Q: What does ML-r2SCAN+rVV10 give for monolayer SnO on graphite?
A: The work of separation without relaxation is 0.2 J m⁻².